Estimates, from a fitted model

# ML-estimated average volume per atom [Å³]; ML-estimated bulk modulus B [GPa]; ML-estimated Debye temperature [K]; ML-estimated total thermal conductivity [W/mK]
AlMn3(PO4)3 = 12.21 96 516 2.29
NaLi2GaF6 = 10.91 52 460 2.79
InGaBr3 = 32.7 14.2 126 0.62
InGa3 = 21.0 52 193 54
Ni2C5Br4O2 (P-1) = 22.1 13.1 174 3.38
CoC12SO20 = 14.27 18.7 290 3.67
Lu2Pt2O7 = 11.51 224 375 6.1
Nb0.92Rh0.08 = 17.60 189 285 28.2
HC3O2 = 11.08 10.6 295 4.57
S2NiH2 = 13.14 29.8 311 5.01
Pr3ZrGa5O14 = 12.89 144 433 1.87
Ge3Ru7 (P63mc) = 13.82 245 369 5.5
FeHg2O4 = 14.34 73 200 2.14
Fe2SiS2O10 = 11.58 68 503 2.76
BaCaGe = 33.3 32.3 222 1.07
NaYSe2 = 25.4 40.9 267 3.12